Surrogate-model predictions

Compound	Symmetry	System	Functional	Result
β-silicon carbide	-	complex of potassium substituting for carbon and cobalt in an interstitial position	ML-HSE06 hybrid DFT	binding energy (positive if they attract) (Fermi level at the valence band's top) -0.94 eV
bixbyite In2O3	Ia-3	Lu on In's site next to Se on O's site	ML-HSE06 hybrid DFT	binding energy (positive if they attract) (between neutral defects) -0.17 eV
aluminum nitride	-	complex of the nitrogen vacancy and iron in an interstitial position	surrogate HSE06 hybrid DFT	binding energy (positive if they attract) (v_N(-1) + Fe_i(0) → v_N–Fe_i(-1)) 2.25 eV
beta-silicon nitride	P6₃/m, hexagonal	complex of a silicon antisite on the nitrogen site and tin substituting for silicon	ML-predicted HSE06 hybrid DFT	binding energy (positive if they attract) (Si_N(+2) + Sn_Si(0) → Si_N–Sn_Si(+2)) 2 eV
silicon	-	complex of antimony at a substitutional site and zinc at a substitutional site	ML-predicted HSE06 hybrid DFT	binding energy (positive if they attract) (Sb_Si(+1) + Zn_Si(-1) → Sb_Si–Zn_Si(0)) 0.87 eV
indium phosphide	-	complex of germanium substituting for indium and beryllium in an interstitial position	surrogate HSE06 hybrid DFT	binding energy (positive if they attract) (Fermi level at mid-gap) -0.67 eV
SiO2	P3221	N migration by the vacancy mechanism, α-quartz, on O's site, paired with a vacancy of O, charge +3	ML-estimated r2SCAN meta-GGA	migration barrier 3.3 eV
germanium	-	complex of tellurium at a substitutional site and oxygen in an interstitial position	estimated HSE06 hybrid DFT	binding energy (positive if they attract) (Fermi level at the valence band's top) 0.11 eV